Machine-learning estimates, not calculations

* I4/mcm Zr2Si(211) on I-4 Zr3Te(110): ML-predicted r2SCAN+rVV10 work of separation 3.5 J m⁻²
* film of TiAl (101) on YAlO<sub>3</sub> (001): ML-predicted r2SCAN+rVV10 (remark: this method failed a lab check: a work of adhesion's change between two substrates) work of separation 1.7 J m⁻²
* TiB<sub>2</sub> (0001) on top of Ho (0001): ML-predicted r2SCAN+rVV10 work of separation 4.7 J m⁻²
* MoP (10-10) on top of CaPtO<sub>3</sub> (011): ML-predicted r2SCAN+rVV10 (remark: this method failed a lab check: work of separation) work of separation 2.4 J m⁻²